orthorhombic strontium calcium thorium oxide SrCaTh2O6 (Imm2, No. 44)
functional: ML-DFT-HSE06
estimated band gap with spin-orbit coupling: 5.2 eV

monoclinic CuZn(TeO3)2 (C2/c, No. 15)
functional: ML-DFT-r2SCAN
elastic constant (C12): 31 GPa

Hg0.125Zn0.875Se0.625Te0.375/In0.6875Al0.1875Ga0.125As, pseudomorphic on In0.9375Ga0.0625P(110)
functional: ML-HSE06 + SOC
estimated second layer's gap: 0.8 eV

tetragonal calcium scandium copper silicide CaScCu4Si4 (P4/mmm, No. 123)
functional: ML-DFT-r2SCAN
universal anisotropy index: 0.16